Task: estimate the ML-r2SCAN+rVV10 result for C$_6$H$_6$I$_2$N$_2$O [I4mm].
Answer: hole effective mass m$_p$* 2.86 m_e

Q: What does ML-r2SCAN give for Ca$_3$HgF$_8$ [Pm$\bar{3}$m]?
A: The hole effective mass m$_p$* is 2.88 m_e.

Task: estimate the ML-r2SCAN result for Sr3La2HfN6 [P21].
Answer: hole effective mass m$_p$* 2.41 m_e

Task: estimate the ML-r2SCAN+rVV10 result for RbAg$_2$SbCl$_6$ [R3].
Answer: hole effective mass m$_p$* 1.93 m_e

Q: What does ML-r2SCAN give for YAu$_8$Sc$_7$S$_{16}$ [R3c]?
A: The hole effective mass m$_p$* is 1.10 m_e.

Q: What does ML-r2SCAN+rVV10 give for In3SiF7 [Cm]?
A: The hole effective mass m$_p$* is 1.39 m_e.

Task: estimate the ML-r2SCAN+rVV10 result for C$_6$H$_6$AgSbO$_4$ [P2$_1$/c].
Answer: hole effective mass m$_p$* 3.8 m_e

Task: estimate the ML-r2SCAN+rVV10 result for C$_{22}$H$_{30}$B$_4$Al$_2$ [P$\bar{1}$].
Answer: hole effective mass m$_p$* 6.1 m_e

Q: What does ML-HSE06 with spin-orbit coupling where it matters, averaged at 300 K, over all directions give for Mg$_2$GeSiP$_4$ [P2$_1$]?
A: The average effective mass of holes with the HSE06 hybrid functional is 0.63 m_e.

Task: estimate the ML-r2SCAN+rVV10 result for K$_2$CeBr$_6$ [C2/m].
Answer: hole effective mass m$_p$* 3.3 m_e

Q: What does ML-r2SCAN give for Sr$_6$Ga$_3$Si$_3$N$_{11}$ [I$\bar{4}$2m]?
A: The hole effective mass m$_p$* is 1.69 m_e.

Task: estimate the ML-r2SCAN result for Li2Mg30Zn8O39 [Cmmm].
Answer: hole effective mass m$_p$* 2.04 m_e